Calculated results with some random noise added

Task: estimate the approximate HSE06 hybrid DFT result for a pair made of oxygen-site carbon and hafnium-site barium (C(O)–Ba(Hf)) in monoclinic HfO2 (remark: the host may rearrange around Ba_Hf–C_O(+6); Ba_Hf–C_O(+6) may not be converged; the host may rearrange around Ba_Hf(0); the host may rearrange around C_O(+6); C_O(+6) may not be converged).
Answer: pair binding energy (Ba(Hf)^{0} + C(O)^{+6} → (Ba(Hf)-C(O))^{+6}, > 0 is attractive) 1.86 eV